Approximate values: calculated results with some random noise added.

What does approximate r2SCAN with HSE06 band edges give for the Schottky barrier to the conduction band of the Nb₃Ir/Si(111) metal-semiconductor junction (remark: this method failed its lab check)? about 0.3 eV.
The approximate r2SCAN with hybrid band edges number for the CBO (Si₀.₆Zn₀.₄O₁.₆ minus GaN) of amorphous Si0.6Zn0.4O1.6 on GaN (remark: a learned potential made the glass; this method failed a lab check: barrier for electrons) is 1.90 eV.
With exchange and correlation described by approximate r2SCAN with HSE06 band edges, the Schottky barrier to the conduction band for the TiCu/CdS(0001) metal-semiconductor junction (remark: this method failed its lab check) is about -0.33 eV.
Our approximate r2SCAN with HSE06 band edges estimate of the Schottky barrier to the conduction band for the PtSi/Si(111) metal-semiconductor junction, with Bi segregated at the interface (remark: this method failed its lab check) is 0.5 eV.
According to approximate r2SCAN+rVV10 with HSE06 band edges, the Schottky barrier to the conduction band for Ir(001)/rock salt-structured NaCl(110) equals about 2.6 eV.
Approximate r2SCAN+rVV10 with HSE06 band edges Schottky barrier to the conduction band for cubic ZrN(100)/cubic La₂O₃(110) (remark: this method failed a lab check: a barrier's change between two metals on one substrate): 0.9 eV.
This section concerns Cu(001)/ilmenite-structured MgTiO₃(101̄4), whose Schottky barrier to the conduction band in approximate r2SCAN+rVV10 with HSE06 band edges is about 1.9 eV.
For MnAs on GaSb(001) (remark: this method failed a lab check: a barrier's change between two contacts on one III–V crystal; this method failed a lab check: a barrier's change between two nitrides or other such compounds on Si or Ge), the approximate r2SCAN with HSE06 band edges Schottky barrier to the conduction band is 0.5 eV.
Approximate r2SCAN+rVV10 with HSE06 band edges Schottky barrier to the conduction band for tetragonal ZrAl₃(001)/rhombohedral MgAl₂Se₄(0001) (remark: this method failed a lab check: a barrier's change between two metals on one substrate): about -0.25 eV.
Going by approximate r2SCAN with HSE06 band edges, the Schottky barrier to the conduction band for the YIn/diamond(111) metal-semiconductor junction (remark: this method failed its lab check) should be about 4.51 eV.
When Fm-3m La(111) on P63mc ZnO(0001)A (remark: this method failed a lab check: a barrier's change between two metals on one substrate) is treated with approximate r2SCAN+rVV10 with HSE06 band edges, the Schottky barrier to the conduction band is 0.49 eV.
The table lists the approximate r2SCAN with HSE06 band edges Schottky barrier to the conduction band for Au on β-Ga2O3(010) (remark: this method failed its lab check) as about 1.4 eV.
Approximate r2SCAN with hybrid band edges predicts the CBO (Hf₀.₈Ti₀.₂O₁.₇₁N₀.₁₉ minus GaN) for an a-Hf₀.₈Ti₀.₂O₁.₇₁N₀.₁₉ gate dielectric on GaN (remark: a learned potential made the glass; this method failed a lab check: barrier for electrons) to be about 1.06 eV.
